formula & symmetry & theory & elastic stiffness C12 [GPa] \\
\hline
orthorhombic Hf₂VZn₃ & P2₁2₁2, #18 & ML-DFT (r2SCAN) & 88 \\
orthorhombic WMn & Cmmm, #65 & ML-DFT (r2SCAN) & 127 \\
orthorhombic MgGaSnS₄ & Imma, #74 & ML-DFT (r2SCAN) & 41 \\
tetragonal Zr₂Ti₂Al₂NiAu & I4/mmm, #139 & ML-DFT (r2SCAN) & 87 \\